Estimated by a model fitted to DFT

ML-predicted HSE06 run on monoclinic HfO2, P on Hf's site next to interstitial Hf finished: binding energy with the Fermi level at the host's own trapped hole's level = 0.41 eV
ML-predicted HSE06 run on wurtzite GaN, Mn_Ga-Nb_Ga complex finished: binding energy in the neutral charge state = 1.97 eV